Approximate values from a learned model for possibly hypothetical materials (not simulated directly):

Within ML-r²SCAN with HSE06 band edges, Nb at the C position in antifluorite Mg2C (in the growth that favours it most) (remark: further charges may be stable) is found to have a midgap formation energy of 4.18 eV.

Within ML-r²SCAN+rVV10, a-Si0.6In0.27P0.13O1.93 (remark: a learned potential made the glass) is found to have a Young's modulus of 65 GPa.

Within ML-hybrid DFT (HSE06), monoclinic CdIn4Te2Se (P2/m) is found to have an estimated VBM–CBM gap of 0.00 eV.

Within ML-DFT (r2SCAN), hexagonal KCl3 (P6/mmm) is found to have an ε_∞ (r2SCAN) of 3.06.

Within ML-r²SCAN+rVV10, Ni(100)/ZnGeP2(100) (remark: this method failed a lab check) is found to have a work of separation W_sep of 3.20 J m-2.

Within ML-hybrid DFT (HSE06), a-SiLaAlOxNy (Si:La:Al = 55:32:13, O:N = 79:21) (remark: a learned potential made the glass) is found to have an estimated band gap including tail states of 4.53 eV.

Mg vacancy (V_Mg) diffusion in rhombohedral Mg8C5 (R-3m) (path: the easiest) was studied in ML-r²SCAN on a learned potential's paths, where its E_mig equals 0.59 eV.

Within ML-DFT (r2SCAN), triclinic GdTiPb2O5 (P-1) is found to have an E_form of -2.49 eV per atom.

Within ML-DFT (r2SCAN), IrTe2 on CdZnTe2(001) is found to have an interfacial energy per unit area (γ_int) of 0.73 J m-2.

Within ML-r²SCAN+rVV10, CuTaTe3 (P21/m) is found to have an estimated VBM–CBM gap of 0.00 eV.

Within ML-hybrid DFT (HSE06), orthorhombic Rb8U2Pa7SbO29 (Cmmm) is found to have an estimated VBM–CBM gap of 3.05 eV.

Within ML-r²SCAN+rVV10, a-Al0.35Ca0.3Si0.23P0.12O1.585 (remark: a learned potential made the glass) is found to have a formation energy of -3.15 eV per atom.

amorphous Al74Sr16As10 oxide was studied in ML-DFT (r2SCAN) (remark: a learned potential made the glass), where its formation energy equals -3.06 eV per atom.

A neutral N monovacancy in trigonal Ti6N7 (P-3m1) (N-rich) was studied in ML-DFT (r2SCAN), where its formation energy E_f equals 2.15 eV.

P at the Si position in fresnoite (Ba2TiSi2O8) (in the growth that favours it most) was studied in ML-r²SCAN with HSE06 band edges (remark: further charges may be stable), where its midgap formation energy equals -0.58 eV.

orthorhombic Ti8Cd7SnN4 (Immm) was studied in ML-vdW-DF-cx, where its E_form equals -0.90 eV per atom.